compound, theory, remark, result
LaScO3/PbZr0.25Ti0.75O3 on SrTiO3(001), an ML model of a dielectric-dependent hybrid + SOC, this method failed a lab check, conduction band step from LaScO₃ to PbZr₀.₂₅Ti₀.₇₅O₃ -2.86 eV
"junction between NaTaO₃ and SrHfO₃, coherently strained to (001)-oriented BaTi₀.₅Ge₀.₅O₃", an ML model of a dielectric-dependent hybrid + SOC, this method failed a lab check, conduction band step from NaTaO₃ to SrHfO₃ 1.91 eV